dicalcium germanate (I4/mmm)
functional: ML-r2SCAN0
remark: without LO-TO splitting
top zone-centre optical mode: 759 cm^-1

Ti3NbIn2 (P-3m1), (11-20) surface
functional: an ML model of the study of adsorption in HSE06 (starting from r2SCAN+rVV10's structures)
energy of sulfur adsorption with the Heyd–Scuseria–Ernzerhof (HSE06) functional: -3.54 eV

potassium gallium disulfide (C2/c)
functional: ML-DFT-r2SCAN
predicted band gap Eg: 3.42 eV

Sr3O8Sb3 (Pnnm), O and Sb on each other's sites, charge: 0
functional: ML-DFT-r2SCAN
swap energy ΔE_swap for two nearby atoms: 5.27 eV

Sc2Co7Cu10Ag2Au12 (I-4)
functional: ML-DFT-r2SCAN
predicted band gap Eg: 0.00 eV

Pt(001)/rutile-type IrO2(110) interface
functional: ML-r2SCAN+rVV10
remark: this method failed a lab check
interfacial work of separation: 2.37 J m⁻²

Ir(La) alloy at 450 K
functional: ML-DFT-r2SCAN
grain-boundary segregation free energy ΔG_seg: -2.18 eV

Fe(110)/β-YF3-type YF3(010) interface
functional: ML-r2SCAN+rVV10 with HSE06 band edges
n-type barrier height: 3.59 eV